a-Sb0.62Te0.2Se0.13As0.05; ML-r²SCAN+rVV10 (remark: a learned potential made the glass); Young's modulus 26.3 GPa
indium(III) arsenide (F-43m, No. 216), arsenic antisite on the indium site (AsIn); ML-DD-RSH-CAM (remark: further charges may be stable); transition level above valence band (+1/0) 0.48 eV
amorphous Mg73Zr22Ti5 oxide; ML-r²SCAN+rVV10 (remark: a learned potential made the glass); Young's modulus 128 GPa
zinc telluride (001) covered by Pt7Cu; ML-r²SCAN; interface energy 0.56 J/m²
Cd2Si2AsP3 (C2), Nb on Si's site; ML-r²SCAN with HSE06 band edges (remark: further charges may be stable); transition level above valence band (0/-1) 1.55 eV
BiGaO2 (P6_3/mmc, No. 194); ML-HSE; predicted band gap 0.00 eV
amorphous Si91Y7Al2 oxide; ML-r²SCAN (remark: a learned potential made the glass); formation energy -2.97 eV/atom
α-chromium metal, dilute limit of Mo doping; ML-r²SCAN; heat of solution from its element 0.59 eV
Ca6Sn2NF (Fm-3m, No. 225); ML-r²SCAN; hole mass 0.142 m_e
a-Al0.58Ti0.2Zr0.12Si0.1O1.71; ML-r²SCAN (remark: a learned potential made the glass); static dielectric constant 12.3
In4AsP3 (Amm2, No. 38), substitutional carbon impurity at the phosphorus site (CP); ML-HSE (remark: further charges may be stable); transition level above valence band (0/-1) 0.02 eV
Co0.68B0.24Nb0.08 metallic glass; ML-r²SCAN (remark: a learned potential made the glass; the modulus is about 15% above a fully relaxed glass's); Young's modulus 193 GPa